* TaS2/single-layer MoSe2 junction: ML-r2SCAN+rVV10 with HSE06 band edges (remark: this method failed a lab check) Φ_Bn 1.8 eV
* NbSe2/single-layer MoSi2N4 junction: ML-r2SCAN+rVV10 with HSE06 band edges (remark: this method failed a lab check) Φ_Bn 1.9 eV
* Ga(010)/single-layer SnS2 junction: ML-r2SCAN+rVV10 with HSE06 band edges (remark: this method failed a lab check) Φ_Bn 0.8 eV
* RuO2(110)/single-layer MoS2 junction: ML-r2SCAN+rVV10 with HSE06 band edges (remark: this method failed a lab check) Φ_Bn 1.2 eV